Neural-network predictions (not simulated directly).

## K3Fe2Co3As4O17 (P-1, triclinic)
ML-r²SCAN+U results
distance to the next valence band of its spin: 0.18 eV

## CeI2F (P6_3/mmc, hexagonal)
ML-r²SCAN+rVV10 results
distance to the next valence band of its spin: 0.00 eV

## Cd2TePuO6 (C2/m, monoclinic)
ML-r²SCAN results
distance to the next valence band of its spin: 0.46 eV

## Ir3MnO6 (Cmc2_1, orthorhombic)
ML-r²SCAN+U results
distance to the next valence band of its spin: 0.01 eV

## K2NiAlS4 (Fddd, orthorhombic)
ML-r²SCAN+rVV10 results
distance to the next valence band of its spin: 0.01 eV

## MnPuCl6 (P-31m)
ML-r²SCAN+U+rVV10 results
distance to the next valence band of its spin: 0.09 eV

## Na8Ce3Tl2F26 (Cmme, orthorhombic)
ML-r²SCAN results
distance to the next valence band of its spin: 0.01 eV

## DyCrO4 (I4_122, tetragonal)
ML-r²SCAN+U results
distance to the next valence band of its spin: 0.01 eV

## SbV(AsO4)2 (C2/m, monoclinic)
ML-r²SCAN+U results
distance to the next valence band of its spin: 0.19 eV

## AgCoF4 (P2_1/c, monoclinic)
ML-r²SCAN+U results
distance to the next valence band of its spin: 0.04 eV

## NaCrF4 (P2_1/c, monoclinic)
ML-r²SCAN results
distance to the next valence band of its spin: 0.01 eV

## Nb7MoO18 (P2_1/c, monoclinic)
ML-r²SCAN+U results
distance to the next valence band of its spin: 0.00 eV

## NiMgV4O12 (P1, triclinic)
ML-r²SCAN+U results
distance to the next valence band of its spin: 0.08 eV

## PuCu3Ru2F18 (P-1, triclinic)
ML-r²SCAN results
distance to the next valence band of its spin: 0.07 eV

## Mg3MnSe4 (P2/c)
ML-r²SCAN results
distance to the next valence band of its spin: 0.01 eV

## Ca4MnO6 (R-3c, rhombohedral)
ML-r²SCAN results
distance to the next valence band of its spin: 0.00 eV

## BaMn2Te3 (Cmcm)
ML-r²SCAN+rVV10 results
distance to the next valence band of its spin: 0.03 eV

## InVF6 (C2, monoclinic)
ML-r²SCAN+U results
distance to the next valence band of its spin: 0.02 eV

## Cu2Br3Cl (C2/m, monoclinic)
ML-r²SCAN+rVV10 results
distance to the next valence band of its spin: 0.01 eV

## Li3Ho8Fe3Co3S20 (F-43m, cubic)
ML-r²SCAN results
distance to the next valence band of its spin: 0.03 eV

## In2CuSc4O10 (P21/c)
ML-r²SCAN results
distance to the next valence band of its spin: 0.00 eV

## KLaNiO3 (C2/m, monoclinic)
ML-r²SCAN results
distance to the next valence band of its spin: 0.01 eV

## La2YMoS6 (Pm, monoclinic)
ML-r²SCAN results
distance to the next valence band of its spin: 0.09 eV

## Rh(MoO4)2 (P2_1, monoclinic)
ML-r²SCAN+rVV10 results
distance to the next valence band of its spin: 0.02 eV

## ZrFe3F11 (I4/mmm)
ML-r²SCAN results
distance to the next valence band of its spin: 1.21 eV

## Ga4Fe2Si6O21 (C2/m, monoclinic)
ML-r²SCAN+U results
distance to the next valence band of its spin: 0.02 eV

## Dy3MnGaS7 (P6_3, hexagonal)
ML-r²SCAN results
distance to the next valence band of its spin: 0.00 eV

## InGdH2Br4 (P-6m2, hexagonal)
ML-r²SCAN+rVV10 results
distance to the next valence band of its spin: 0.22 eV

## Zn4MnO5 (Cm, monoclinic)
ML-r²SCAN+U results
distance to the next valence band of its spin: 0.01 eV

## Pb3Fe2Ru3O12 (Ia-3d, cubic)
ML-r²SCAN+U results
distance to the next valence band of its spin: 0.00 eV

## Mn4Sn4Te3SeO24 (Ima2, orthorhombic)
ML-r²SCAN+U results
distance to the next valence band of its spin: 0.05 eV

## Cs4NpO5 (I4/m, tetragonal)
ML-r²SCAN results
distance to the next valence band of its spin: 0.52 eV